Values estimated by a neural network for real and hypothetical materials.

| Crystal | Space group | System | Functional | Remark | Trap level E_t − E_v (−/0) [eV] |
|---|---|---|---|---|---|
| AcTaO4 | P2/c, no. 13 | tantalum-site vacancy (V_Ta) | ML-r2SCAN with HSE06 band edges | further charges may be stable | 2.07 |
| Pb2SbO2(SeO3)2Cl | P21, no. 4 | oxygen-on-chlorine antisite (O_Cl) | ML-DFT-HSE06 | further charges may be stable | 1.20 |
| InAlSb2 | I-42d | Ni on In's site | ML-r2SCAN+rVV10 with HSE06 band edges | further charges may be stable | 0.22 |
| NaMgSiO3(OH) | P21, no. 4 | sodium-site vacancy (V_Na) | ML-DFT-HSE06 | further charges may be stable | 1.00 |
| Tl4PuS4 | C2/m, no. 12 | sulfur-site vacancy (V_S) | ML-r2SCAN+rVV10 with HSE06 band edges | further charges may be stable | 1.02 |
| AgCu2PS4 | I-42m, no. 121 | copper-on-phosphorus antisite (Cu_P) | ML-r2SCAN with HSE06 band edges | further charges may be stable | 0.80 |
| WSeS | P-3m1, no. 164 | hydrogen interstitial (H_i) | ML-DD-RSH-CAM | further charges may be stable | 1.31 |
| HgPbP14 | Pnma, no. 62 | phosphorus-site nitrogen (N_P) | ML-DFT-HSE06 | further charges may be stable | 1.84 |